Estimated by a model fitted to DFT

When H at an interstitial site adjacent to La occupying one Si site in 4H-SiC is calculated with ML-estimated HSE06 (remark: shallow levels aren't counted), the thermodynamic +2/+1 level above the valence band is 0.02 eV.
When a K_i interstitial beside Ga substituting for Zr in monoclinic ZrO2 (space group P21/c) is calculated with estimated HSE06 (remark: shallow levels aren't counted), the +1/0 charge-state transition energy above the VBM is 0.58 eV.
When interstitial Be next to interstitial H in alpha-GaN is calculated with ML-predicted HSE06 (remark: shallow levels aren't counted), the transition level for +3/+1 relative to the VBM is 1.44 eV.
When C on Si's site next to interstitial Li in α-quartz SiO2 is calculated with ML-HSE06 (remark: shallow levels aren't counted), the thermodynamic charge transition level (-1/-2) from the valence band is 7.55 eV.
We ran ML-predicted HSE06 on Zr occupying one Al site paired with Ti on the Al sublattice at nearest-neighbour distance in theta-Al2O3 (remark: shallow levels aren't counted) and found that its E(-1/-2) − E_VBM is 6.4 eV.
We ran surrogate HSE06 on the Co_i-Na_i pair in diamond cubic Si (space group Fd-3m) (remark: shallow levels aren't counted) and found that its energy of the +2/+1 transition above the valence band top is 0.71 eV.
When a nearest-neighbor pair of an extra, interstitial cobalt atom and substitutional barium on the hafnium sublattice in monoclinic HfO2 (space group P21/c) is calculated with estimated HSE06 (remark: shallow levels aren't counted), the -2/-3 level, VBM-referenced is 5.39 eV.